Neural-network predictions for known or invented materials (not simulated directly).

Within ML-r2SCAN+U, BaNaF7 (P21/m) is found to have an estimated minimum vertical gap between the valence and conduction bands of 2.04 eV.
ordered Ca2Si0.5Ge0.5O4 (C2) was studied in ML-r2SCAN meta-GGA, where its specific isochoric heat capacity c_v at T = 298 K equals 0.676 J g⁻¹ K⁻¹.
SrCe2PN5 (I4/mcm) was studied in ML-HSE06 hybrid DFT, where its electronic part of the polarisability (α_el) equals 21.1 Å³ per formula unit.
Within ML-r2SCAN+rVV10, Fe6BiSbTe4 (P63/mmc) is found to have a ρ·λ of 28.1 ×10⁻¹⁶ Ω m².
SrSeO3 (P21/m) was studied in ML-r2SCAN meta-GGA, where its elastic anisotropy index Aᵁ equals 0.91.
Within ML-r2SCAN and HSE06, CoP2O6 (C2/c) is found to have a reflectance in the transparent region below the gap of 0.0579.
Within ML-r2SCAN meta-GGA, Mg5V3Hg12Au3 (P2/m) is found to have a −ε_1/ε_2 at 633 nm of 0.39.
Y3Ag2In (P4/mmm) was studied in ML-r2SCAN meta-GGA, where its ratio of absorption cross-section to particle volume for a small sphere suspended in water at wavelengths of 400 to 700 nm equals 21.6 μm²/μm³.